Surrogate-model predictions

- α-Al2O3 (space group R-3c), Re occupying one Al site and an extra Cu atom between lattice sites side by side: ML-predicted HSE06 (remark: shallow levels aren't counted) thermodynamic +2/+1 level above the valence band 4.07 eV
- Hf0.5Zr0.5O2 in hafnia's polar orthorhombic form, with Hf and Zr in alternate (001) planes, 1NN complex of O at an interstitial site with a single Si atom replacing Zr: surrogate HSE06 (remark: shallow levels aren't counted) thermodynamic +2/+1 level above the valence band 1.08 eV
- baddeleyite-type HfO2, Sn-on-Hf substitution adjacent to Te occupying one O site: ML-HSE06 (remark: shallow levels aren't counted) ε(+6/+4) above the valence band maximum 0.84 eV
- 4H-SiC, Al_C-Al_Si complex: ML-predicted HSE06 (remark: shallow levels aren't counted) location of ε(+2/+1) above the valence band edge 0.12 eV
- bulk hexagonal BN, first-neighbour pair formed by the Fe interstitial and C substituting for B: ML-predicted HSE06 (remark: shallow levels aren't counted) ε(0/-1) referenced to the valence band edge 4.21 eV
- wurtzite AlN, Sc_Al-Sn_Al pair: surrogate HSE06 (remark: shallow levels aren't counted) position of the +1/-1 level above the VBM 4.36 eV
- Si, vanadium at an interstitial site neighboring vanadium at an interstitial site: ML-predicted HSE (remark: shallow levels aren't counted) (2+/+) thermodynamic transition level above the valence band edge 0.42 eV
- crystalline InGaZnO4, with Ga and Zn ordered in rows, Ag on Zn's site next to Ta on Zn's site: estimated HSE06 (remark: shallow levels aren't counted) energy of the +2/+1 transition above the valence band top 2.72 eV
- monoclinic ZrO2, single Al atom replacing Zr paired with the Na-on-Zr substitution at nearest-neighbour distance: ML-HSE06 (remark: shallow levels aren't counted) -2/-4 ionization level above the VBM 2.17 eV
- wurtzite GaN, Ti on Ga's site next to interstitial C: estimated HSE06 (remark: shallow levels aren't counted) 0/-1 thermodynamic level (from VBM) 2.83 eV